# Predictions of a model fitted to DFT for possibly hypothetical materials

We ran ML-DFT-r2SCAN on the (100) surface of Pr3MoCr2B12 in C2/m and found that its specific surface energy is 2.39 J/m^2.